Surrogate-model predictions

Within surrogate HSE06, the As-on-C substitution paired with the Te_C substitutional defect at nearest-neighbour distance in 4H-SiC (P63mc) is found to have an energy released by the reaction As_C(+1) + Te_C(0) → As_C–Te_C(+1) of -0.14 eV. Within surrogate HSE06, Hf in place of one Ga atom next to an O atom occupying an As site in cubic GaAs is found to have a binding energy (positive if they attract) (Fermi level at mid-gap) of 0.59 eV. Molybdenum on the lanthanum site next to a sodium atom at an interstitial site in A-La2O3 was studied in ML-estimated HSE06, where its binding energy (positive if they attract) (Mo_La(0) + Na_i(+1) → Mo_La–Na_i(+1)) equals 0.31 eV. The nearest-neighbour pair of one K atom in place of a host Al atom and the Zn-on-Al substitution in alpha-Al2O3 (R-3c) was studied in surrogate HSE06, where its binding energy with pair and constituents neutral equals 0.95 eV. A nearest-neighbor pair of a Sn_Al substitution and substitutional Se on the N sublattice in wurtzite AlN (P63mc) was studied in ML-HSE06, where its binding energy for all-neutral constituents equals 2.16 eV. Pt on the Si site beside Mo in place of one Si atom in silicon was studied in estimated HSE06, where its charge-conserving binding energy for Mo_Si(0) + Pt_Si(0) → Mo_Si–Pt_Si(0) equals 1.24 eV. Within surrogate HSE06, N at a site normally held by C and the F_i defect on neighbouring sites in diamond is found to have a binding energy for E_F pinned at mid-gap of 2.24 eV. Within surrogate HSE06, S replacing an O atom next to a Be_i interstitial in wurtzite BeO (P63mc) is found to have a binding energy evaluated at the valence band's top of -1.74 eV. S at a site normally held by O as a nearest neighbour of Zr on the In sublattice in crystalline InGaZnO4, with Ga and Zn ordered in rows was studied in surrogate HSE06, where its energy released by the reaction S_O(0) + Zr_In(+1) → S_O–Zr_In(+1) equals -0.16 eV. The 1NN complex of Te at an interstitial site with one Zn atom in place of a host Cd atom in zinc-blende CdTe (F-43m) was studied in estimated HSE06, where its binding energy (positive if they attract) (Zn_Cd(0) + Te_i(0) → Zn_Cd–Te_i(0)) equals 0.24 eV. The Ti_Ga-Y_Ga complex in wurtzite GaN was studied in ML-predicted HSE06, where its binding energy of the 0 complex equals 0.14 eV. The 1NN complex of an extra Cu atom between lattice sites with substitutional Ge on the B site in BN (F-43m) was studied in surrogate HSE06, where its binding energy of the complex formed via Ge_B(+1) + Cu_i(+1) → Ge_B–Cu_i(+2) equals -0.64 eV.